Fm-3m Fe3Si(111) on R-3m NaHoS2(10-14), fit 2 by ML-r2SCAN+rVV10 with HSE06 band edges (remark: this method failed a lab check; 4f levels left out) => n-type SBH 0.63 eV
SrMg$_{2}$P$_{2}$ (I4/mmm, tetragonal), (101) surface, from the bulk band edges by ML-HSE06 hybrid DFT => E$_{vac}$ − E$_{VBM}$ 4.26 eV